Machine-learning estimates (not simulated directly)

Crystal; Symmetry; System; Theory; Remark; Result
Mn–amorphous Al2O3 interface; -; -; ML-r2SCAN; a learned potential made the glass; work per unit area to separate the interface without relaxation 2.2 J/m^2
Te4H16NiN11O3; #15; -; ML-r²SCAN+rVV10; -; hole effective mass mp* 7 m0
Y4RhPt6Ge6; #229; -; ML-r2SCAN; -; predicted band gap 0.0 eV
SmMnV3Si14Rh3; P6/mmm; -; ML-r2SCAN; -; bulk modulus B0 168 GPa
C14H8ClCuN5O4; #9; at 300 kelvin; ML-r2SCAN; -; isotope-pure lattice thermal conductivity (LTC) 1.3 W/mK
Zr2Cu/GaN(0001) contact; -; -; ML-r2SCAN; -; energy per unit interface area -1.0 J/m^2
Ba5B3N6; #58; -; ML-r²SCAN+rVV10; -; predicted band gap 0.0 eV
RbHf4N5; #194; nitrogen–hafnium anti-site defect pair, charge: 0; ML-r2SCAN; -; swap energy ΔE_swap for two nearby atoms 9.3 eV
Na2LaO(PO4); #33; -; ML-PBEsol; -; predicted band gap 4.0 eV
Yb/β-Ga2O3(100) contact; -; -; ML-r²SCAN with HSE06 band edges; this method failed a lab check; Schottky barrier Φn 0.0 eV
Dy3Sc9Sb6S7; #123; -; ML-PBEsol + spin-orbit coupling; -; resistivity ρ at 300 K 32 uOhm cm
ZrN(100) [Fm-3m]/BaHfN2(001) [P4/nmm]; -; -; ML-r²SCAN+rVV10 with HSE06 band edges; this method failed a lab check; Schottky barrier Φn 0.1 eV
Ca2SiB2O7; P1; -; ML-r2SCAN; -; electron effective mass m* 0.6 m0
(1 2 2)-oriented Ti3W3B4 surface; #38; -; ML-r2SCAN; -; surface formation energy 3.5 J/m^2
MgPdF6; R-3; F migration by the vacancy mechanism, charge: -1, path: the easiest; ML-HSE06 on a learned potential's paths; -; activation barrier for hopping 1.0 eV
Ni2GeO4; Pnma; (103) surface, from the bulk band edges; ML-r²SCAN+U; -; ionisation energy 7.1 eV